# Approximate values from a learned model for real and hypothetical materials (not first-principles results)

1. BaYMn2O5 [Pmma]: ML-HSE06 high-frequency relative permittivity 4.9
2. ZrPtUO6 [P-31c]: ML-r2SCAN high-frequency relative permittivity 6.5
3. AcScO4 [Pnnm]: ML-r2SCANh high-frequency relative permittivity 3.8
4. HgMg2S3 [Cc]: ML-HSE06 high-frequency relative permittivity 4.7
5. LaV3O9 [P2/m]: ML-r2SCAN high-frequency relative permittivity 4.3
6. Na2HfSeS2 [C2/m]: ML-r2SCAN electronic part of the relative permittivity at the r²SCAN level 5.4
7. K5TlF6 [C2/m]: ML-r2SCAN high-frequency relative permittivity 2.2
8. LiNbO3-type MgSnO3: ML-HSE06 high-frequency relative permittivity 3.6
9. FrCe(SO4)2 [P-3]: ML-HSE06 high-frequency relative permittivity 2.5
10. MgV2O6 [C2/m]: ML-r2SCAN high-frequency relative permittivity 4.5
11. LiCd2AuS4 [Cmmm]: ML-HSE06 high-frequency relative permittivity 8
12. Ba7La7TeAs7S9 [P3]: ML-HSE06 high-frequency relative permittivity 6.9
13. Ca2ZnWN4 [Pmn21]: ML-r2SCAN high-frequency relative permittivity 5.3
14. K2Ti3Be3Cu6S13 [P1]: ML-r2SCAN high-frequency relative permittivity 6.7
15. LaYMo2N6 [P-62c]: ML-r2SCAN high-frequency relative permittivity 9
16. Cs3(SeO4)F [I422]: ML-HSE06 high-frequency relative permittivity 2.4